1. Ba5Si3Mo2O17 [R-3m]: ML-r²SCAN predicted bandgap energy 2.6 eV